Machine-learning estimates, not calculations

ML-predicted r²SCAN+rVV10 run on Cc Cu2SiS3(010) on R-3c Ba3W2O9(01-12) finished: work of separation = 0.86 J/m²
ML-predicted r²SCAN+rVV10 run on Dy(10-11) on TiN(100) finished: work of separation = 2.32 J/m²
ML-predicted r²SCAN+rVV10 run on Cmcm ZrSi2(010) on P21/c Pt5Se4(001) finished: work of separation = 2.64 J/m²
ML-predicted r²SCAN+rVV10 run on NaTaO3(120) (orthorhombic perovskite structure)/Sr(111) interface (remark: this method failed a lab check: a work of adhesion's change between two substrates) finished: work of separation = 1.14 J/m²